A (0 3 1)-oriented surface of BaCu2SnS4 (Ama2) was studied in ML-r²SCAN+rVV10, where its average surface stress (f_xx + f_yy)/2 (positive in tension) equals 0.16 N/m.

The (11-1) surface of Sr2Y4PaN7 (Cc) was studied in ML-r²SCAN, where its average surface stress (f_xx + f_yy)/2 (positive in tension) equals 1.28 N/m.

Within ML-r²SCAN, a (10-10)-oriented surface of GdSc6BeAl18Co4 (P-31m) is found to have an average surface stress (f_xx + f_yy)/2 (positive in tension) of 1.50 N/m.

Within ML-r²SCAN, a (1 1 1)-oriented surface of Sr2ZnNiSn2 (P4mm) is found to have an average surface stress (f_xx + f_yy)/2 (positive in tension) of 0.39 N/m.

Within ML-r²SCAN, a (1 1 1)-oriented surface of La3Si2O (P-1) is found to have an average surface stress (f_xx + f_yy)/2 (positive in tension) of 0.68 N/m.

Within ML-r²SCAN, the (010) surface of YbNiB2PtN (Cm) is found to have an average surface stress (f_xx + f_yy)/2 (positive in tension) of 1.21 N/m.

The (102) surface of MnRhAs (I-42d) was studied in ML-r²SCAN, where its average surface stress (f_xx + f_yy)/2 (positive in tension) equals 1.24 N/m.

Within ML-r²SCAN, a (0 0 1)-oriented surface of LaNi2AsN (Cmcm) is found to have an average surface stress (f_xx + f_yy)/2 (positive in tension) of 1.10 N/m.

Within ML-r²SCAN, a (20-21)-oriented surface of Ti2AlC (P6_3/mmc) is found to have an average surface stress (f_xx + f_yy)/2 (positive in tension) of 0.90 N/m.

A (1 1 1)-oriented surface of Sc18Nb2In6Bi4O13 (Cmmm) was studied in ML-r²SCAN, where its average surface stress (f_xx + f_yy)/2 (positive in tension) equals 1.15 N/m.

A (0 1 0)-oriented surface of CaNiO2 (Pna2_1) was studied in ML-r²SCAN, where its average surface stress (f_xx + f_yy)/2 (positive in tension) equals 0.77 N/m.

The (30-1) surface of Li6B4As2Se3S9 (C2) was studied in ML-r²SCAN, where its average surface stress (f_xx + f_yy)/2 (positive in tension) equals 0.06 N/m.